# ML estimates for known or invented materials

1. Pd₂ClF₁₁ (Ibam): ML-r2SCAN+rVV10 electron band mass 6.5 m_e
2. Rb₂BeS₂ (Ibam): ML-r2SCAN+rVV10 electron band mass 0.35 m_e